Predictions of a model fitted to DFT for possibly hypothetical materials.

Cs2SeI6 (Fm-3m); ML-HSE06; estimated band gap 1.5 eV
Ba2TeF6 (P2_1/c); ML-HSE06; estimated band gap 4.0 eV
EuDyY2MnO7 (I4/mmm); ML-HSE06 (remark: 4f levels left out); estimated band gap 1.0 eV
SrMg8Hg16Cd7Se32 (I-42m); ML-HSEsol; estimated band gap 1.1 eV
BaZr2O5 (C2/c); ML-HSE06; estimated band gap 5.0 eV
CaMgAsI (R-3m); ML-HSE06; estimated band gap 2.6 eV
RbNa2B6O10Cl (P2_12_12_1); ML-HSE06; estimated band gap 6.9 eV
Ga3FeCo4O12 (C2/m); ML-HSE06; estimated band gap 3.2 eV
Co2TeSeIBr (C2/m); ML-HSE06; estimated band gap 0.6 eV
Ba4CoTa2O12 (R-3m); ML-HSE06; estimated band gap 2.0 eV
Po2Te3AsSe4 (C2/m); ML-HSE06; estimated band gap 0.0 eV
Ba2Al2Se5 (Aea2); ML-HSE06; estimated band gap 3.4 eV
CoSeCl (C2/m); ML-HSE06; estimated band gap 2.1 eV
PbAg7Al8Te16 (I-4); ML-HSEsol; estimated band gap 0.0 eV
MgSc2S4 (P-1); ML-HSE06; estimated band gap 2.3 eV
LuWN3 (Pbcn); an ML model of an optimally tuned hybrid; estimated band gap 3.3 eV
Ru8S7Cl4O29 (C2); ML-HSE06; estimated band gap 1.8 eV
Sc5Ga3Sb5As2P25 (P4_2/m); ML-DD-r²SCANH with spin-orbit coupling; estimated band gap 1.1 eV
PtBiV3Te8 (R3m); ML-HSE06; estimated band gap 0.0 eV
KScSb4Se8 (P2_1/c); ML-HSE06; estimated band gap 1.6 eV
LaHP2O7 (P21/c); ML-HSE06; estimated band gap 7.6 eV
C8H8ClNO (Cc); ML-HSE06; estimated band gap 4.1 eV
Ca18Ga17AlSe18S27 (P3m1); ML-HSE06; estimated band gap 1.8 eV
Cs3TmZnInTe5 (P-1); ML-DD-r²SCANH with spin-orbit coupling (remark: 4f levels left out); estimated band gap 2.2 eV
RbTlSn4Sb3 (P-6m2); ML-HSE06; estimated band gap 0.0 eV
RbSbOS (Pca2_1); ML-HSE06; estimated band gap 2.9 eV
PbSnCl4 (C2/m); ML-HSE06; estimated band gap 3.3 eV
SiPSe (Pnna); ML-HSE06+D3; estimated band gap 2.7 eV
CaScInBr6 (P312); ML-HSE06; estimated band gap 3.0 eV
ZnTa2(P2O7)3 (P2_1/c); ML-GW (G0W0 from r²SCAN); estimated band gap 6.6 eV
Li2Co(HPO3)2 (P2_12_12_1); ML-HSE06; estimated band gap 5.0 eV
Rb4VTe4 (P4_2/nmc); ML-HSE06; estimated band gap 1.5 eV